At the ML-r²SCAN level, CaSr2Ag2 (#127) shows an imaginary part of the dielectric function at 633 nm of 8.
According to ML-r²SCAN, Mg2ZrNb7Rh6W (C2/m) has an imaginary part of the dielectric function at 633 nm of 31.
At the ML-r²SCAN level, Zr2HfRh4Ge3 (#115) shows an imaginary part of the dielectric function at 633 nm of 18.
According to ML-r²SCAN, SrZr2ON2 (P-3m1) has an imaginary part of the dielectric function at 633 nm of 5.
According to ML-r²SCAN, BaAgIn5 (#123) has an imaginary part of the dielectric function at 633 nm of 17.
According to ML-r²SCAN, LaMn2 (Im-3) has an imaginary part of the dielectric function at 633 nm of 20.
According to ML-r²SCAN, Y2Sc3ZnCu6Ge2 (#12) has an imaginary part of the dielectric function at 633 nm of 15.
According to ML-r²SCAN, NbPt8Al2 (#12) has an imaginary part of the dielectric function at 633 nm of 30.
At the ML-r²SCAN level, Ca4Ga4Co3Ni4P4Rh (#107) shows an imaginary part of the dielectric function at 633 nm of 15.
At the ML-r²SCAN level, CaPdGe (#62) shows an imaginary part of the dielectric function at 633 nm of 9.
At the ML-r²SCAN level, Zr2N3Ru (#194) shows an imaginary part of the dielectric function at 633 nm of 15.
At the ML-r²SCAN level, Ru2VCr3 (#166) shows an imaginary part of the dielectric function at 633 nm of 43.
According to ML-r²SCAN, Au5CoSn (#123) has an imaginary part of the dielectric function at 633 nm of 20.
According to ML-r²SCAN+rVV10, BaAg2BiSb (#129) has an imaginary part of the dielectric function at 633 nm of 11.
At the ML-r²SCAN level, BiAsIr (#160) shows an imaginary part of the dielectric function at 633 nm of 19.
At the ML-r²SCAN level, Hf2IrPt5 (#55) shows an imaginary part of the dielectric function at 633 nm of 25.